{"formula": "BeSnAs2", "sg": "I-42d", "case": "C on As's site", "xc": "ML-r2SCAN with HSE06 band edges", "remark": "further charges may be stable", "acceptor level (0/-) above Ev [eV]": 0.01}
{"formula": "Cu₂CdSnSe₃S", "sg": "#2", "case": "Ru at the Cd position", "xc": "ML-HSE06", "remark": "further charges may be stable", "acceptor level (0/-) above Ev [eV]": 0.80}